Approximate values: calculated results with some random noise added.

Within approximate r2SCAN, the transition level above valence band (0/-1) for a Si–vacancy defect pair (Si(In)–V(In)) in zinc-blende indium(III) phosphide (remark: Si_In–v_In can rearrange into a lower defect) comes to about 0.46 eV.
The table lists the approximate r²SCAN+rVV10 with HSE06 band edges hole barrier from the lower sheet into the upper for PtSeS on PdSe2 (remark: this method failed a lab check: barrier for holes) as about 0.60 eV.
Approximate r²SCAN+rVV10 predicts the work of separation for Y3Ge5 (010) on TmOI (001) (remark: this method failed a lab check: work of separation) to be about 0.4 J/m².
Applied to amorphous Sc0.7Hf0.3O1.41N0.16 on GaN (remark: a learned potential made the glass), approximate r²SCAN with hybrid band edges gives the hole barrier as -0.01 eV.
The approximate r2SCAN result for the migration barrier (in all three dimensions) of interstitial Al (Al(i)) diffusion in GaAs (gallium(III) arsenide) (No. 216, zinc-blende, 1+ charge state) is about 1.64 eV.
Note that the approximate HSE06 migration barrier (in all three dimensions) for interstitial Zn (Zn(i)) diffusion in In2O3 (indium sesquioxide) (No. 206, bixbyite, 2+ charge state) is 0.5 eV.
In approximate r²SCAN+rVV10 with HSE06 band edges, the electron barrier associated with Pd7Se4 (100) on a SnO (001) substrate (remark: this method failed a lab check: a barrier's change between two metals on one substrate) is 0.27 eV.
Property: work of separation; system: Ta (110) on BaNiO3 (11-20) (remark: this method failed a lab check: work of separation); approximate r²SCAN+rVV10 value: 5.41 J/m².
Density functional theory with approximate r²SCAN+rVV10 with HSE06 band edges puts the valence offset (film less substrate) for a film of cubic ZnS (100) on LaN (100) at about -0.8 eV.
The approximate r2SCAN functional places the vacancy formation energy for vacancy-mediated vanadium diffusion on the Au sublattice in Au (gold) (No. 225, fcc) at 0.28 eV.
The approximate r2SCAN transition level above valence band (0/-1) for a Ge–In defect pair (Ge(Si)–In(Si)) in diamond cubic elemental silicon (remark: Ge_Si–In_Si(0) may not be converged) is about 0.1 eV.
If you need the work of separation for Cmcm Sr3Sn2O7(100) on Ibam SiS2(010), approximate r²SCAN+rVV10 gives about 0.32 J/m².
The predicted metastable transition level below conduction band (+2/+1) for an Y–Y defect pair (Y(Ca)–Y(Ca)) in alpha-calcium difluoride, using approximate HSE06, is about 1.44 eV.
The approximate HSE06 with spin–orbit coupling result for the hole barrier from the first layer into the second of the InGaP (68.75% In)–InAlAs (50% In) heterointerface, pseudomorphic on InP(001) is 0.0 eV.
